Estimated by a model fitted to DFT

We ran ML-estimated r²SCAN+rVV10 on a Ni (001) coating on MoC (10−11) (remark: this method has passed no lab check, and failed one on pairs that react) and found that its work of separation is 4.3 J m⁻².
When 6H SiC (0001)B on a B6As (01-12) substrate is calculated with ML-estimated r²SCAN+rVV10, the work of separation is 4.2 J m⁻².
When DyH2 (111) on a Sn (101) substrate is calculated with ML-estimated r²SCAN+rVV10, the work of separation is 1.3 J m⁻².
When Fm-3m Ni(110) on F-43m BeTe(110) is calculated with ML-estimated r²SCAN+rVV10 (remark: this method failed a lab check: work of separation), the work of separation is 1.9 J m⁻².
We ran ML-estimated r²SCAN+rVV10 on an Ir (001) coating on Ni2B (112) (remark: this method has passed no lab check, and failed one on pairs that react) and found that its work of separation is 4.9 J m⁻².
When TiGe2 (111) on a Sr2Si (100) substrate is calculated with ML-estimated r²SCAN+rVV10 (remark: this method failed a lab check: work of separation), the work of separation is 1.4 J m⁻².
When CuAl (11-2) on a Cu2O (110) substrate is calculated with ML-estimated r²SCAN+rVV10 (remark: this method failed a lab check: work of separation), the work of separation is 2.4 J m⁻².
When MgTiO3 (01-12) on a Si (110) substrate is calculated with ML-estimated r²SCAN+rVV10, the work of separation is 1.6 J m⁻².